1. NiAl(110) on BaF2(110) (fluorite structure): ML-r²SCAN+rVV10 with HSE06 band edges electron barrier 2.9 eV
2. Al(111) on ZrO2(110) (polar orthorhombic hafnia structure): ML-r²SCAN+rVV10 with HSE06 band edges electron barrier 1.3 eV